{"formula": "In2Ti5C3 (01-12)", "sg": "R-3m", "xc": "ML-DFT (r2SCAN)", "E_ads of CO (r2SCAN) [eV]": -1.92}
{"formula": "NbSi8W3", "sg": "P6222", "case": "(10-10) surface", "xc": "ML-RPBE", "E_ads(H) from RPBE [eV]": -0.39}
{"formula": "AlRuMnTi (110)", "sg": "F-43m", "xc": "an ML model of the study of adsorption in HSE06 (starting from r2SCAN+rVV10's structures)", "H adsorption energy (HSE06) [eV]": -0.96}
{"formula": "Rh14Mn7IBr2 (111)", "sg": "Fm-3m", "xc": "ML-RPBE", "energy of adsorption of OH (GGA-RPBE) [eV]": 0.26}
{"formula": "LiPdN", "sg": "Pmma", "case": "(001) surface", "xc": "ML-RPBE", "E_ads(H) from RPBE [eV]": 0.02}
{"formula": "Fe2SrO4 (301)", "sg": "I422", "xc": "ML-RPBE", "E_ads(O) from RPBE [eV]": 1.56}
{"formula": "Ru3BaGe2 (11-23)", "sg": "P6/mmm", "xc": "ML-RPBE", "energy of adsorption of NH2 (GGA-RPBE) [eV]": -0.47}
{"formula": "Pt3CuZn4", "sg": "I4/mmm", "case": "(100) surface", "xc": "an ML model of the study of adsorption in HSE06 (starting from r2SCAN+rVV10's structures)", "CO adsorption energy (HSE06) [eV]": -1.23}
{"formula": "La17Se24 (1-31)", "sg": "P1", "xc": "ML-RPBE", "E_ads(H) from RPBE [eV]": -0.52}
{"formula": "Ca3TeO6 (10-11)", "sg": "R-3", "xc": "ML-BEEF-vdW, on RPBE's structures", "E_ads of CO (BEEF-vdW) [eV]": -0.80}
{"formula": "Ti2Pd12P7", "sg": "P-6", "case": "(12-31) surface", "xc": "ML-DFT (r2SCAN)", "F adsorption energy (r2SCAN) [eV]": -1.49}
{"formula": "NbMg2LaN4 (010)", "sg": "Pmn21", "xc": "an ML model of the study of adsorption in HSE06 (starting from r2SCAN+rVV10's structures)", "S adsorption energy (HSE06) [eV]": -0.42}
{"formula": "CuHf (001)", "sg": "Cmcm", "xc": "an ML model of the study of adsorption in HSE06+D4 (starting from r2SCAN's structures)", "HSE06+D4 adsorption energy of hydrogen [eV]": -1.13}
{"formula": "Fe5MnCa3O (10-10)", "sg": "P63/mmc", "xc": "ML-DFT (r2SCAN)", "O adsorption energy (r2SCAN) [eV]": -2.40}
{"formula": "AlInCa2S5 (010)", "sg": "Cmc21", "xc": "an ML model of the study of adsorption in HSE06 (starting from r2SCAN+rVV10's structures)", "S adsorption energy (HSE06) [eV]": 0.49}
{"formula": "Bi2Cu3S2 (100)", "sg": "C2/m", "xc": "an ML model of the study of adsorption in HSE06 (starting from r2SCAN's structures)", "CO adsorption energy (HSE06) [eV]": -0.37}